ML estimates for possibly hypothetical materials

We ran ML-r²SCAN+rVV10 on (TiO2)0.83(Bi2O3)0.099(Nb2O5)0.041(Ga2O3)0.029 glass (remark: a learned potential made the glass) and found that its material density is 5.08 g cm⁻³. When PbCa2Cs3F9 in P-3m1, #164 is calculated with ML-DFT (r2SCAN), the incompressibility is 48.8 GPa.